Estimates, from a fitted model

# ML-estimated room-temperature thermal conductivity [W m⁻¹ K⁻¹]; ML-estimated atomic volume [Å³]; ML-estimated compression modulus [GPa]; ML-estimated highest phonon frequency [cm⁻¹]
Cl5MnRb3 | 1.0, 31, 18.2, 234
B2P3As | 21, 14.2, 94, 736
ordered Mg2Sn0.75Si0.25 | 3.8, 25, 44.9, 254
MnAsPd | 7.5, 16.1, 89, 230
iron hafnium selenide (FeHfSe3) | 2.3, 22, 39.9, 251
zinc gallium indium sulfide (Zn0.422Ga0.4047In0.0083S) | 3.4, 20, 59, 422
Cr2S0.06O2.94 | 11, 9.7, 229, 686
CsMgBi intermetallic | 2.0, 38, 18.4, 237